A fitted model's guesses for known or invented materials:

ML-r²SCAN run on Al6 Mg4 O12 Se1 (#217), 300 K finished: median free path (heat carriers) = 106 nm
ML-r²SCAN run on Ba2 N5 Nb1 W1 (#36), 300 K finished: median free path (heat carriers) = 18.9 nm
ML-r²SCAN+rVV10 run on Mg2 Se8 Sn3 (#166), 300 K finished: median free path (heat carriers) = 57 nm
ML-r²SCAN run on Be1 C2 Mg5 O11 Pd1 (#12), 300 K finished: median free path (heat carriers) = 40 nm
ML-r²SCAN run on C1 Cu1 S3 Sc1 (#63), 300 K finished: median free path (heat carriers) = 16.3 nm
ML-r²SCAN run on Al2 P2 S1 Zn1 (#44), 300 K finished: median free path (heat carriers) = 206 nm
ML-r²SCAN+rVV10 run on In1 Mg3 Sb1 Te5 Zn2 (#2), 300 K finished: median free path (heat carriers) = 47 nm
ML-r²SCAN run on sodium bis(oxalato)borate (#63), 300 K finished: median free path (heat carriers) = 9.2 nm
ML-r²SCAN run on H1 Li1 Mo1 O4 Zn1 (#31), 300 K finished: median free path (heat carriers) = 42 nm
ML-r²SCAN+rVV10 run on CsLaS2 (R-3m), at 300 K finished: median free path (heat carriers) = 22.1 nm
ML-r²SCAN+U run on La3NiO6 (Cmc21), at 300 K finished: median free path (heat carriers) = 37 nm
ML-r²SCAN run on O6 Sb1 Ti1 Tl1 (#102), 300 K finished: median free path (heat carriers) = 44 nm